Approximate values: calculated results with some random noise added.

Approximate r²SCAN shift in band alignment of GaAs with respect to germanium for interstitial oxygen at the interface of GaAs grown on (001)-oriented germanium (at a coverage of 1.55 × 10¹⁴ atoms cm⁻²) (remark: a nearly equal site gives another shift): about 0.06 eV.
Applied to Ge migration by the interstitial mechanism in AlAs (F-43m, zinc-blende, charge +2), approximate r²SCAN gives the barrier to long-range migration in three dimensions as 1.9 eV.
With approximate r²SCAN, the transition level (+/-) above Ev for the hafnium–fluorine complex (Hf(Ge)–F(O)) in α-quartz GeO2 (No. 152) (remark: F_O–Hf_Ge(-1) has rearranged away from the named sites) is 3.46 eV.
Entry for the zinc–germanium complex (Zn(Al)–Ge(Al)) in α-Al2O3 (No. 167) (remark: some electrons of Ge_Al–Zn_Al(-4) may be the host's own; Ge_Al–Zn_Al(-4) may not be converged; some electrons of Ge_Al(-3) may be the host's own): approximate PBE0 complex binding energy for Ge(Al)[3-] + Zn(Al)[-] → (Ge(Al)–Zn(Al))[4-] (isolated defects minus complex) = about -1.24 eV.
For tetragonal TiAl3(112)/cubic AlP(110) (remark: this method failed a lab check: a barrier's change between two metals on one substrate), the approximate r2SCAN+rVV10 with HSE06 band edges φBn is about 0.30 eV.
Our approximate r²SCAN estimate of the VBO (Al0.5Ga0.5As − GaAs) for the Al0.5Ga0.5As-on-GaAs(001) heterointerface is -0.3 eV.
[approximate r2SCAN with HSE06 band edges] The φBn for Sc5Si3/Si(100), with Zr segregation (remark: this method failed its lab check) is 0.2 eV.
For a system consisting of the vacancy–magnesium complex (Va(O)–Mg(Zr)) in m-ZrO2, the approximate HSE06 double acceptor level (-/2-) above Ev is about 4.77 eV.
With the approximate r²SCAN functional, the highest solute-jump saddle-point energy Esp for migration of the Cl(O)–Va(O) pair in bixbyite Sc2O3 (No. 206, +1 charge state) (remark: At the lowest form or the saddle a carrier is only weakly bound, and spreads over much of the supercell) works out to about 1.42 eV.
Evaluating the energy of segregation to the interface from within Al0.25Ga0.75As for In in place of Al or Ga at the interface of Al0.25Ga0.75As on GaAs(001) (1.56×10¹⁴ per cm²) with approximate HSE06 gives about 0.02 eV.
Modelling the hydrogen–vacancy complex (H(i)–Va(O)) in cubic Sc2O3 (remark: the atom fills the vacancy) with approximate HSE06, one finds that the complex binding energy for neutral defects (isolated defects minus complex) is 3.34 eV.
What does approximate HSE06 give for the complex binding energy for neutral defects (isolated defects minus complex) of As on Ge's site next to Sn on Ge's site in diamond-cubic Ge (Fd-3m)? about -0.1 eV.
With the approximate r²SCAN functional, the shift in band alignment of GaAs with respect to germanium for silicon occupying the germanium site at the interface of GaAs grown on (110)-oriented germanium (at a coverage of 0.73 × 10¹⁴ atoms cm⁻²) works out to about -0.03 eV.
The short answer is that the approximate r²SCAN highest solute-jump saddle-point energy Esp for migration of the In(Sc)–Va(Sc) pair in bixbyite Sc2O3 (No. 206, -3 charge state) is 2.1 eV.
Here the double donor level (2+/+) above Ev for the vacancy–zirconium complex (Va(O)–Zr(Hf)) in monoclinic HfO2 is given by approximate HSE06 as about 3.8 eV.
The table lists the approximate HSE06 complex binding energy for neutral defects (isolated defects minus complex) for Ga on As's site next to a vacancy of As in zinc-blende GaAs (F-43m) (remark: Ga_As–v_As can rearrange into a lower defect; v_As can rearrange into a lower defect) as 1.6 eV.
The approximate HSE06 prediction for the complex binding energy for neutral defects (isolated defects minus complex) of S on Si's site next to a vacancy of Si in diamond cubic Si (Fd-3m) is 2.7 eV.
Density functional theory with approximate HSE06 puts the site energy inside GaP with respect to that inside Si for interstitial lithium at the interface of GaP grown on (001)-oriented silicon (at a coverage of 1.69 × 10¹⁴ atoms cm⁻²) at 0.45 eV.
